Estimated by a model fitted to DFT

monoclinic hafnium oxide [P21/c, No. 14], Hf–Ti defect pair (Hf_i–Ti_Hf) by ML-estimated HSE06 → binding energy Eb (energy cost of separating the pair) for (Ti_Hf–Hf_i)²⁺ from Ti_Hf¹⁻ + Hf_i³⁺ 2.05 eV